## junction between Ba0.5Sr0.5HfO3 and AgTa0.5Sb0.5O3, strained to SrTiO3 (001)
an ML model of a dielectric-dependent hybrid with spin–orbit coupling results
remark: this method failed a lab check
VBM of the first layer relative to the second layer: -0.6 eV

## Sr3BiN (Pm-3m)
ML-r²SCAN+rVV10 results
conduction-band effective mass: 0.23 m0

## hexagonal Al6Ag6Mg (11-20) (P6/mmm)
ML-DFT (r2SCAN) results
WF: 4.3 eV

## Sr7La2Ti3O16 (Pbam)
ML-DFT (r2SCAN) results
effective mass of a hole (m*_h): 4 m0